crystal, symmetry, case, method, remark, result
Zn7NiO8, No. 8, -, ML-r2SCAN+U+rVV10, -, hole mass 3.02 m_e
CdIn2SnAs4, No. 121, V_In, ML-HSE06, further charges may be stable, transition level above valence band (+1/0) 0.40 eV
rhombohedral RbNdS2 (0001) covered by hexagonal BeO (10-10), -, -, ML-r2SCAN+rVV10 with HSE06 band edges, 4f levels left out, valence offset (film less substrate) -5.98 eV
β-Al0.5In0.25Ga1.25O3/β-Al1.25In0.5Ga0.25O3 on β-Al0.5Ga1.5O3(010), -, -, an ML model of a dielectric-dependent hybrid + spin-orbit coupling, this method failed a lab check, hole barrier from the first layer into the second 0.24 eV
Ga/ZnS0.5Se0.125Te0.375 heterojunction grown on In0.125Ga0.875As(001), -, -, ML-HSE06 + spin-orbit coupling, this method failed a lab check, hole barrier from the first layer into the second 0.62 eV
YHoO3, P-1, at 300 K, ML-r2SCAN, -, isotopically pure lattice thermal conductivity 5.5 W/(m K)
ZnB2SiN4 (110) surface, No. 31, -, ML-r2SCAN+rVV10, -, ionization potential 5.98 eV
CuTiMoO6, Pbcn, -, ML-r2SCANh, -, electronic permittivity 5.48